PbNi(SO4)2 (R-3)
functional: ML-r2SCAN+U
m_h*: 4.3 mₑ

Li2CdCl4 (Cmmm)
functional: ML-r2SCAN+rVV10
shear modulus: 15.8 GPa

Mg3Ta2Pd18 (Fd-3m)
functional: ML-DFT-r2SCAN
average linear thermal expansivity at room temperature: 11.8 ×10⁻⁶ K⁻¹

K3Sr2AcO6 (C2/m)
functional: ML-DFT-r2SCAN
predicted E_g: 1.83 eV

Al(111) on NiSi2(110) (fluorite structure)
functional: ML-r2SCAN+rVV10
remark: this method failed a lab check
interfacial work of separation: 1.98 J m⁻²

Ti4NbO3N2 (I4/mmm), (110) surface plane
functional: ML-DFT-r2SCAN
work function: 2.69 eV

HfCr on amorphous SiO2
functional: ML-DFT-r2SCAN
remark: a learned potential made the glass
work of separation with slabs frozen at the interface geometry: 2.75 J m⁻²

Ni2In2O5 (P-3m1)
functional: ML-DFT-HSE06
predicted E_g: 2.10 eV

SrSO4 (Pnma), F-for-O substitution (F_O), in the growth that favours it most
functional: ML-r2SCAN with HSE06 band edges
remark: further charges may be stable
midgap formation energy: 1.00 eV

SiI4 (I-43m), (110) surface
functional: ML-r2SCAN+D4
valence band maximum below the vacuum level: 6.64 eV

interface between Pt(111) and Al-terminated Ti3AlC2(0001)
functional: ML-r2SCAN+rVV10
remark: this method failed a lab check
interfacial work of separation: 4.85 J m⁻²

AcAu2(SO4)4 (C2/m)
functional: ML-DFT-r2SCAN
remark: without LO-TO splitting
highest Γ-point phonon frequency: 1292 cm-1

Rb4AsO3 (R-3m), (01-15) surface plane
functional: ML-r2SCAN+rVV10
work function: 1.90 eV

P-3m1 Sc2C(0001) on Fm-3m NaI(100), fit 2
functional: ML-r2SCAN+rVV10 with HSE06 band edges
remark: this method failed a lab check
E_c − E_F at the interface: 0.35 eV

Cd0.6875Zn0.3125Se/Al0.8125Ga0.1875As0.1875Sb0.8125 heterojunction, strained to InAs (110)
functional: ML-HSE06+SOC
remark: this method failed a lab check
conduction band offset of the second layer with respect to the first layer: 1.16 eV

NbPdB3 (Cmcm), (131) surface plane
functional: ML-RPBE
carbon adsorption energy calculated with the RPBE functional: 2.36 eV

Sc2Mg2C (P-3m1), (10-12) surface plane
functional: ML-DFT-r2SCAN
work function: 3.32 eV

Ba2Ag2O5 (Pna2_1)
functional: ML-r2SCAN+U
predicted E_g: 1.60 eV

CaSiN2 (P21/c), (100) surface
functional: an ML model of the study of adsorption in HSE06 (starting from r2SCAN's structures)
H adsorption energy (HSE06): 0.55 eV

Co2Pd (Fd-3m)
functional: ML-DFT-r2SCAN
free-carrier plasma frequency: 5.97 eV

VNiTc2 (Fm-3m), (211) surface plane
functional: ML-DFT-r2SCAN
work function: 4.39 eV

Mg0.8Al0.2O1.1/GaAs interface
functional: ML-r2SCAN with hybrid band edges
remark: a learned potential made the glass; this method failed a lab check
conduction-band offset ΔE_c (insulator relative to the semiconductor): 1.68 eV

Li7Mg12 (Imma), (010) surface
functional: ML-RPBE
carbon adsorption energy calculated with the RPBE functional: 2.97 eV

C3H10CdCl3N (Pnma)
functional: ML-r2SCAN+rVV10
m_h*: 3.4 mₑ